{"compound": "Sn2Mn3Ca6Ba6Te19", "space_group": "No. 9", "method": "ML-r2SCAN+rVV10", "enthalpy of formation [eV atom⁻¹]": -1.46}
{"compound": "HfTiO4", "space_group": "P2/c", "system": "(010) surface", "method": "ML-r2SCAN+rVV10", "E_vac − E_VBM [eV]": 8.09}
{"compound": "face-centered cubic silver(111) contact on triclinic CaGe2O5(10-1)", "method": "ML-r2SCAN+rVV10 with HSE06 band edges", "remark": "this method failed a lab check", "φBn [eV]": 1.66}
{"compound": "CrI3O9", "space_group": "No. 173", "method": "ML-r2SCAN", "remark": "without LO-TO splitting", "top zone-centre optical mode [cm⁻¹]": 841}